{"compound": "Pt (111) on a La2SiO5 (100) (X1 oxyorthosilicate structure) substrate", "method": "ML-r2SCAN+rVV10 with HSE06 band edges", "Ec − EF at the interface [eV]": 3.7}
{"compound": "Re (0001) on a LiGaO2 (100) (β-NaFeO2 structure) substrate", "method": "ML-r2SCAN+rVV10 with HSE06 band edges", "Ec − EF at the interface [eV]": 1.6}
{"compound": "Al(111) on Si-ended La2SiO5(010) (X1 oxyorthosilicate structure)", "method": "ML-r2SCAN+rVV10 with HSE06 band edges", "Ec − EF at the interface [eV]": 1.6}
{"compound": "W (110) on a NaTaO3 (120) (orthorhombic perovskite structure) substrate", "method": "ML-r2SCAN+rVV10 with HSE06 band edges", "Ec − EF at the interface [eV]": 0.1}
{"compound": "Tl (0001) on an Al-terminated LiAlO2 (101) (γ-LiAlO2 structure) substrate", "method": "ML-r2SCAN+rVV10 with HSE06 band edges", "Ec − EF at the interface [eV]": 2.8}
{"compound": "Ir (001) on a Si3N4 (0001) (α-silicon nitride structure) substrate", "method": "ML-r2SCAN+rVV10 with HSE06 band edges", "Ec − EF at the interface [eV]": 4.3}
{"compound": "Ni (001) on a CaMoO4 (001) (scheelite structure) substrate", "method": "ML-r2SCAN+rVV10 with HSE06 band edges", "Ec − EF at the interface [eV]": 0.7}
{"compound": "Co(0001) on SiO2(001) (α-cristobalite structure)", "method": "ML-r2SCAN+rVV10 with HSE06 band edges", "Ec − EF at the interface [eV]": 3.4}
{"compound": "Ta (110) on a SnO2 (110) (rutile structure) substrate", "method": "ML-r2SCAN+rVV10 with HSE06 band edges", "Ec − EF at the interface [eV]": -0.5}
{"compound": "Cu3Au (111) on a SnO2 (100) (rutile structure) substrate", "method": "ML-r2SCAN+rVV10 with HSE06 band edges", "Ec − EF at the interface [eV]": -0.3}
{"compound": "Cu3Au (111) on a CaMoO4 (001) (scheelite structure) substrate", "method": "ML-r2SCAN+rVV10 with HSE06 band edges", "Ec − EF at the interface [eV]": 0.7}
{"compound": "K (110) on a Hf-terminated SrHfO3 (010) (orthorhombic perovskite structure) substrate", "method": "ML-r2SCAN+rVV10 with HSE06 band edges", "Ec − EF at the interface [eV]": 0.8}